Estimated by a model fitted to DFT

perovskite calcium stannate (001)/tetragonal barium titanate (110) junction
functional: ML-estimated r²SCAN+rVV10
work of separation W_sep: 2.85 J/m^2

I4/mmm Pt2Si(100) on Pa-3 PdAs2(100)
functional: ML-estimated r²SCAN+rVV10
work of separation W_sep: 2.08 J/m^2